ML-DFT-r2SCAN gives the (131) surface of monoclinic Y6BeS5 (C2/m) a surface energy of 0.80 J/m2. ML-DFT-r2SCAN predicts that the (103) surface of tetragonal WMo2 (I4/mmm) has a surface energy of 3.25 J/m2. ML-DFT-PBEsol predicts that the (100) surface of tetragonal Ag2MgGaSe4 (I-4) has a surface energy of 0.37 J/m2. ML-r2SCAN+rVV10 predicts that the (10-1) surface of monoclinic BaMgSnTe3 (P21/m) has a surface energy of 0.35 J/m2. ML-r2SCAN+rVV10 gives the (010) surface of orthorhombic SrZnSb2 (Pnma) a surface energy of 0.64 J/m2. ML-DFT-r2SCAN gives the (112) surface of orthorhombic Hf4AuZn3 (Pmm2) a surface energy of 1.80 J/m2. ML-DFT-r2SCAN predicts that the (001) surface of Ca11SnSe8Al4 (P1) has a surface energy of 0.54 J/m2. ML-DFT-r2SCAN gives the (100) surface of LaPt2Si2 (P4/nmm) a surface energy of 1.31 J/m2.